Estimates, from a fitted model

# ML-estimated volume per atom [Å³]; ML-estimated hardness [gigapascals]
RbGaF4: 14.9 2.22
K2CuCd2O14: 15.1 2.52
MgHCO3: 9.7 3.21
MgAg2Si: 17.0 2.59
CrSO4F: 11.7 7.3
Nb3Ag7S11: 25 1.60
C6H4O4: 10.4 1.81
Ba2MnAg1.674Cs0.186S2O2: 19.8 2.69
RbPSe2: 31 0.81
CsSr4As3: 36 1.73
Na2CoS2: 20 1.81
Si3Se2Ir: 18.5 8.0
RbSn2As3O12: 14.8 4.95
Pnma KBiPbSe4: 30 0.71
Rb4MnCl6: 31 0.480
KNaH2C2O4: 12.6 1.64
CdSH4C3ClO3: 12.7 1.45
IrSnS: 18.5 8.1
SbGaSe3: 27 1.35
AuS3Cl3O9: 17.5 1.79
Sr5CuH7SO5N: 13.4 3.19
CaLaC2O6F: 12.0 4.11
Cs2AgBi0.38Sb0.62Br6: 36 0.75
AsPb2IO7: 15.8 2.46
BaNa2Cu(PO4)2: 13.0 4.82
CsGe2F5: 19.4 1.29
Tl2Cd2Mo3O12: 16.9 2.79
P-62m CePtO: 17.5 7.4
CsCl3: 33 0.425
SmAsSe: 23 3.14
Nd2P: 26 3.18
K2SeO3: 18.6 1.20